Surrogate-model predictions

Within estimated r2SCAN+rVV10, BaSnO3 (110) (Pm-3m) on NaInSe2 (11-20) (R-3m) is found to have a work of separation of 1.38 J/m².
Within estimated r2SCAN+rVV10, FeNi3 (100) (Pm-3m) on GeO2 (100) (P42/mnm) (remark: this method failed a lab check: work of separation) is found to have a work of separation of 1.97 J/m².
Within estimated r2SCAN+rVV10, P63/mmc Tm(10-10) on Pm-3m Ni3Ge(100) is found to have a work of separation of 4.29 J/m².
V (100) (Im-3m) on CdSnAs2 (110) (I-42d) was studied in estimated r2SCAN+rVV10 (remark: this method failed a lab check: work of separation), where its work of separation equals 2.86 J/m².
Within estimated r2SCAN+rVV10, AuSn (0001) (P63/mmc) on GaN (110) (F-43m) (remark: this method failed a lab check: work of separation) is found to have a work of separation of 1.3 J/m².
Pnma SrHfO3(010) on Fm-3m KH(100) was studied in estimated r2SCAN+rVV10, where its work of separation equals 1.62 J/m².
Ba (110)/TiSi2 (111) (C49 type) was studied in estimated r2SCAN+rVV10 (remark: this method has passed no lab check, and failed one on pairs that react), where its work of separation equals 1.94 J/m².
Pt (110) (Fm-3m) on Al (100) (Fm-3m) was studied in estimated r2SCAN+rVV10, where its work of separation equals 5.28 J/m².
Within estimated r2SCAN+rVV10, AlTi4N3 (0001) (P63/mmc) on Pd7Se4 (100) (P21212) is found to have a work of separation of 4.22 J/m².
Mo5Si3 (100) (I4/mcm) on BaHCl (001) (P4/nmm) was studied in estimated r2SCAN+rVV10 (remark: this method failed a lab check: work of separation), where its work of separation equals 0.77 J/m².
RbBr (100) (Fm-3m) on K3AuO (100) (Pm-3m) was studied in estimated r2SCAN+rVV10, where its work of separation equals 0.3 J/m².
Co (10-11) (P63/mmc) on KLaTe2 (10-14) (R-3m) was studied in estimated r2SCAN+rVV10 (remark: this method failed a lab check: work of separation), where its work of separation equals 1.4 J/m².